Estimates for ideal, clean interfaces

Calculations on the C15 PrPt2(110)/tetragonal TiAl3(112) interface with ML-estimated r2SCAN+rVV10 yield a work of interfacial separation of 3.32 J/m^2.